ML estimates for real and hypothetical materials (not simulated directly).

We ran ML-r²SCAN on melt-quenched amorphous Na19.9Al18.1Zr5.1Si3.2O53.7 (remark: a learned potential made the glass) and found that its low-frequency dielectric constant is 8.5.
When amorphous Hf70La19Ti11 oxide is calculated with ML-r²SCAN (remark: a learned potential made the glass), the low-frequency dielectric constant is 21.0.
When amorphous La49Ti22Zr19Ni10 oxide is calculated with ML-r²SCAN (remark: a learned potential made the glass), the low-frequency dielectric constant is 23.9.
We ran ML-r²SCAN on amorphous As7Se86Te7 (remark: a learned potential made the glass) and found that its low-frequency dielectric constant is 10.3.
We ran ML-r²SCAN on amorphous Au59Si41 oxide (remark: a learned potential made the glass) and found that its low-frequency dielectric constant is 9.0.
We ran ML-r²SCAN on melt-quenched amorphous Al29.1Sc11.6Si4O27.6N27.6 (remark: a learned potential made the glass) and found that its low-frequency dielectric constant is 12.6.
When melt-quenched amorphous Ga16.6Sn16.2Zn4.9O62.3 is calculated with ML-r²SCAN (remark: a learned potential made the glass), the low-frequency dielectric constant is 13.4.
When amorphous Fe42Sn31Mg27 oxide is calculated with ML-r²SCAN (remark: a learned potential made the glass), the low-frequency dielectric constant is 13.7.
We ran ML-r²SCAN on melt-quenched amorphous Si–Al–B–La–O (26.7 at.% Si, 3.8 at.% Al, 3.1 at.% B, 1 at.% La and 65.3 at.% O) (remark: a learned potential made the glass) and found that its low-frequency dielectric constant is 4.46.
We ran ML-r²SCAN on melt-quenched amorphous Zr18.7W11O70.3 (remark: a learned potential made the glass) and found that its low-frequency dielectric constant is 17.0.
When melt-quenched amorphous Hf12.7Al11.2Y10.1Sc3.4O62.5 is calculated with ML-r²SCAN (remark: a learned potential made the glass), the low-frequency dielectric constant is 16.3.
We ran ML-r²SCAN on melt-quenched amorphous Al15.8B15.8Si6.9O61.4 (remark: a learned potential made the glass) and found that its low-frequency dielectric constant is 5.16.
When melt-quenched amorphous Si26.8P2.7La2B2O66.4 is calculated with ML-r²SCAN (remark: a learned potential made the glass), the low-frequency dielectric constant is 4.61.
We ran ML-r²SCAN on amorphous Hf81Sc15Zr4 oxide (remark: a learned potential made the glass) and found that its low-frequency dielectric constant is 19.6.
When amorphous Ta66Sr34 oxide is calculated with ML-r²SCAN (remark: a learned potential made the glass), the low-frequency dielectric constant is 15.5.
When melt-quenched amorphous cobalt-selenium (7 at.% Co and 93 at.% Se) is calculated with ML-r²SCAN (remark: a learned potential made the glass), the low-frequency dielectric constant is 8.9.
When melt-quenched amorphous Sn21.4Ga8.9In5.4O64.3 is calculated with ML-r²SCAN (remark: a learned potential made the glass), the low-frequency dielectric constant is 14.2.
When melt-quenched amorphous Hf26.7Ti6.7O66.7 is calculated with ML-r²SCAN (remark: a learned potential made the glass), the low-frequency dielectric constant is 20.8.
When amorphous Zr39Hf31B30 oxide is calculated with ML-r²SCAN (remark: a learned potential made the glass), the low-frequency dielectric constant is 16.2.
We ran ML-r²SCAN on melt-quenched amorphous Si22Al18O38.4N21.6 (remark: a learned potential made the glass) and found that its low-frequency dielectric constant is 7.5.
When melt-quenched amorphous Sn14.6Zn11.8Al9.9Ga3.2O60.6 is calculated with ML-r²SCAN (remark: a learned potential made the glass), the low-frequency dielectric constant is 12.8.
We ran ML-r²SCAN on melt-quenched amorphous germanium-arsenic-phosphorus-tellurium (41 at.% Ge, 14 at.% As, 18 at.% P and 27 at.% Te) (remark: a learned potential made the glass) and found that its low-frequency dielectric constant is 26.1.
We ran ML-r²SCAN on amorphous Y64N20Zr16 oxide (remark: a learned potential made the glass) and found that its low-frequency dielectric constant is 19.3.
When amorphous As21Si20Se59 is calculated with ML-r²SCAN (remark: a learned potential made the glass), the low-frequency dielectric constant is 7.39.
When amorphous Ca65In35 oxynitride with 39% N is calculated with ML-r²SCAN (remark: a learned potential made the glass), the low-frequency dielectric constant is 16.5.
When melt-quenched amorphous germanium-silicon-antimony-sulfur (11 at.% Ge, 40 at.% Si, 9 at.% Sb and 40 at.% S) is calculated with ML-r²SCAN (remark: a learned potential made the glass), the low-frequency dielectric constant is 10.1.
When melt-quenched amorphous Al23.5Ba6.9Sc5.7Te4.5O59.5 is calculated with ML-r²SCAN (remark: a learned potential made the glass), the low-frequency dielectric constant is 11.2.
When melt-quenched amorphous lanthanum-antimony-selenium (25 at.% La, 14 at.% Sb and 61 at.% Se) is calculated with ML-r²SCAN (remark: a learned potential made the glass), the low-frequency dielectric constant is 25.7.
We ran ML-r²SCAN on amorphous Si69Ta31 oxide (remark: a learned potential made the glass) and found that its low-frequency dielectric constant is 6.53.
We ran ML-r²SCAN on melt-quenched amorphous Zr13.1Nb11.5La5.6Al2.6O67.2 (remark: a learned potential made the glass) and found that its low-frequency dielectric constant is 22.4.
When melt-quenched amorphous lanthanum-arsenic-selenium (35 at.% La, 41 at.% As and 24 at.% Se) is calculated with ML-r²SCAN (remark: a learned potential made the glass), the low-frequency dielectric constant is 23.2.
When melt-quenched amorphous Zn16.9Ti15.3Sc8.1O59.7 is calculated with ML-r²SCAN (remark: a learned potential made the glass), the low-frequency dielectric constant is 21.4.